| crystal | symmetry | system | method | remark | transition level above valence band (0/-1) [eV] |
|---|---|---|---|---|---|
| Sr2NF | Fd-3m | Pt on Sr's site | ML-r²SCAN with HSE06 band edges | further charges may be stable | 1.35 |
| WSrSe4 | P-6m2 | Se monovacancy | ML-r²SCAN+rVV10 with HSE06 band edges | further charges may be stable | 1.21 |